Surrogate-model predictions

According to ML-estimated r2SCAN+rVV10, Mo₂B(211) (I4/mcm) on top of RbAu(100) (Pm3̄m) (remark: this method failed a lab check: work of separation) has a separation work of 1.43 J/m².
At the ML-estimated r2SCAN+rVV10 level, Pt₂Si(100) (I4/mmm) on top of MgSe(100) (Fm3̄m) (remark: this method failed a lab check: work of separation) shows a separation work of 0.86 J/m².
According to ML-estimated r2SCAN+rVV10, TiSe(101̄0) (P6₃/mmc) on top of CdGeAs₂(110) (I4̄2d) (remark: this method failed a lab check: work of separation) has a separation work of 0.85 J/m².
According to ML-estimated r2SCAN+rVV10, Ta(110) (Im3̄m) on top of YbPd(110) (Pm3̄m) has a separation work of 3.36 J/m².
At the ML-estimated r2SCAN+rVV10 level, CuAlO₂(101̄0) (P6₃/mmc) on top of MgAl₂O₄(100) (Fd3̄m) shows a separation work of 1.63 J/m².
According to ML-estimated r2SCAN+rVV10, Mo₂B(211) (I4/mcm) on top of V₃B₄(001) (Immm) has a separation work of 5.16 J/m².
At the ML-estimated r2SCAN+rVV10 level, P41212 Ti5Si4(001) on P4/mmm NbRu(101) shows a separation work of 4.28 J/m².
At the ML-estimated r2SCAN+rVV10 level, TbAs(100) (Fm3̄m) on top of Cu₂GeTe₃(010) (Imm2) shows a separation work of 0.58 J/m².
According to ML-estimated r2SCAN+rVV10, Fm-3m La(100) on I4/mmm RbAgO(110) (remark: this method failed a lab check: work of separation) has a separation work of 1.85 J/m².
According to ML-estimated r2SCAN+rVV10, Pm-3m LaPd3(100) on F-43m YPtSb(100) (remark: this method failed a lab check: work of separation) has a separation work of 2.61 J/m².
According to ML-estimated r2SCAN+rVV10, Fm-3m LuS(100) on Cmcm SnSe(010) (remark: this method failed a lab check: work of separation) has a separation work of 0.84 J/m².
According to ML-estimated r2SCAN+rVV10, W(110) (Im3̄m) on top of TlI(111) (Cmcm) (remark: this method failed a lab check: work of separation) has a separation work of 1.04 J/m².
According to ML-estimated r2SCAN+rVV10, the ruthenium diboride-structured OsB₂(210)–Pb(001) interface (remark: this method has passed no lab check, and failed one on pairs that react) has an ideal work of separation (W_sep) of 1.54 J/m².
According to ML-estimated r2SCAN+rVV10, TaNi₃(001) (Pmmn) on top of NaNO₃(0001) (R3̄c) (remark: this method failed a lab check: work of separation) has a separation work of 1.56 J/m².
At the ML-estimated r2SCAN+rVV10 level, the rock salt-structured CaO(110)–Al(001) interface (remark: this method failed a lab check: a work of adhesion's change between two substrates) shows an ideal work of separation (W_sep) of 1.82 J/m².
At the ML-estimated r2SCAN+rVV10 level, Pt₃Ge₂(100) (Pnma) on top of Fe(110) (Im3̄m) shows a separation work of 3.74 J/m².
At the ML-estimated r2SCAN+rVV10 level, P63/mmc V2AlC(10-10) on P-3m1 Ag2F(01-11) shows a separation work of 2.01 J/m².
At the ML-estimated r2SCAN+rVV10 level, ZnTe(111)B (F4̄3m) on top of BaF₂(111) (Fm3̄m) shows a separation work of 0.34 J/m².
At the ML-estimated r2SCAN+rVV10 level, La₃TaO₇(001) (Cmcm) on top of BaF₂(111) (Fm3̄m) shows a separation work of 0.91 J/m².
At the ML-estimated r2SCAN+rVV10 level, AlSb(110) (F4̄3m) on top of PbTi₃O₇(100) (P2₁/m) shows a separation work of 0.72 J/m².
According to ML-estimated r2SCAN+rVV10, R32 Ni3S2(21-31) on Im-3m Ta(110) has a separation work of 3.49 J/m².
At the ML-estimated r2SCAN+rVV10 level, Pnma PdSi(101) on Fm-3m HoTe(100) shows a separation work of 1.75 J/m².
According to ML-estimated r2SCAN+rVV10, I4/mmm WSi2(001) on Pm-3n V3Si(100) has a separation work of 4.59 J/m².
According to ML-estimated r2SCAN+rVV10, ZrB₁₂(100) (Fm3̄m) on top of Ag₂O(100) (Pn3̄m) (remark: this method failed a lab check: work of separation) has a separation work of 2.87 J/m².